Q: What does ML-r2SCAN give for a dilute Hf solute in Ta in Im-3m?
A: The solution energy referenced to the solute's elemental chemical potential is 0.50 eV.

Task: estimate the ML-r2SCAN result for Ta at infinite dilution in V in Pm-3n, no. 223.
Answer: solution energy referenced to the solute's elemental chemical potential 0.32 eV

Task: estimate the ML-r2SCAN result for a dilute Pt solute in Cr in P63/mmc.
Answer: solution energy referenced to the solute's elemental chemical potential -0.53 eV

Task: estimate the ML-r2SCAN result for Ti at infinite dilution in Rh in Fm-3m, no. 225.
Answer: solution energy referenced to the solute's elemental chemical potential -2.68 eV

Task: estimate the ML-r2SCAN result for Sb at infinite dilution in Mn in P4$_1$32, no. 213.
Answer: solution energy referenced to the solute's elemental chemical potential -0.15 eV

Task: estimate the ML-r2SCAN result for In at infinite dilution in Ti in P6$_3$/mmc, no. 194.
Answer: solution energy referenced to the solute's elemental chemical potential -0.63 eV

Task: estimate the ML-r2SCAN result for Rh at infinite dilution in Ir in Fm-3m, no. 225.
Answer: solution energy referenced to the solute's elemental chemical potential -0.09 eV

Task: estimate the ML-r2SCAN result for Sc at infinite dilution in Zr in P6$_3$/mmc, no. 194.
Answer: solution energy referenced to the solute's elemental chemical potential -0.02 eV

Q: What does ML-r2SCAN give for Rh at infinite dilution in bcc Nb?
A: The solution energy referenced to the solute's elemental chemical potential is -1.41 eV.

Task: estimate the ML-r2SCAN result for a dilute Cr solute in Cu in Fm-3m.
Answer: solution energy referenced to the solute's elemental chemical potential 0.62 eV